Throughout this document, values are a machine-learned model's estimates of what the named functional would produce, not calculations or measurements. Some random noise has been added.

At the surrogate r2SCAN+rVV10 level, the film-substrate work of separation (including relaxation, with the impurity remaining on the surface where it is more stable) for TiN(110) (rock salt structure) covered first with B at an areal density of 10.9 nm^-2 and then with Ca(111) (remark: this method has passed no lab check, and failed one on pairs that react) is 2.78 J/m2.
Next is Pt(111) deposited over F at a dose of 2.9e14 cm^-2 on delafossite-type PtCoO2(01-12) (remark: this method has passed no lab check, and failed one on pairs that react), where surrogate r2SCAN+rVV10 puts the interfacial work of separation at about 1.9 J/m².
The surrogate r2SCAN+rVV10 result for the interfacial work of separation of the Cr(110)/antifluorite-type Na2O(111) junction incorporating F at 0.56 monolayer coverage (remark: this method failed a lab check: a work of adhesion's change between two substrates) is 0.81 J/m2.
The relaxed work of separation that surrogate r2SCAN+rVV10 assigns to TiN(001) on B-ended MgB2(0001) (aluminium diboride structure) with C at 2.0 atoms per nm² trapped beneath the film (remark: this method has passed no lab check, and failed one on pairs that react) is about 1.7 J/m2.
Going by surrogate r2SCAN, the relaxed adhesion energy (work per area to split the interface, minimized over which surface keeps the impurity) for the Cu(001)/B-ended aluminium diboride-type TiB2(0001) interface with Cl at a dose of 7.6e14 cm^-2 (remark: not checked against measurements) should be about 0.3 J/m2.
Surrogate r2SCAN relaxed adhesion energy (work per area to split the interface, minimized over which surface keeps the impurity) for an interface holding H at 2.8 atoms per nm² between W(110) and TaN-ended ε-Fe2N-type Ta2N(10-11) (remark: not checked against measurements): about 3.19 J/m².
For a system consisting of YF3(111) (β-YF3 structure) covered first with 8.4 C atoms per square nanometre and then with Pb(111) (remark: this method failed a lab check: a work of adhesion's change between two substrates), the surrogate r2SCAN+rVV10 work of separation (relaxed separated slabs minus the joined interface, per unit area, with the impurity on its preferred side) is 0.5 J/m2.
With exchange and correlation described by surrogate r2SCAN, the relaxed film-substrate work of separation for the interface between Co(0001) and X2 oxyorthosilicate-type Y2SiO5(001) containing 4.1e14 B atoms per square centimetre (remark: not checked against measurements) is about 1.38 J/m².
With exchange and correlation described by surrogate r2SCAN, the relaxed separation work (lower of the values for leaving the impurity on the film or on the substrate) for TiN(001)/SiC(110) (zinc blende structure) with 0.38 ML of H between film and substrate (remark: not checked against measurements) is about 0.2 J/m2.
Method: surrogate r2SCAN; property: work of separation; structure: a film of Au(001) on TiSi(110) (FeB structure) with a sheet density of 1.3e15 Cl atoms per cm² at the interface (remark: not checked against measurements); value: 0.01 J/m2.
